Machine-learning estimates, not calculations

Task: estimate the ML-r²SCAN+rVV10 result for the Li(110)/YVO$_{4}$(110) interface (remark: this method failed a lab check: a work of adhesion's change between two substrates).
Answer: interfacial work of separation 1.3 J m-2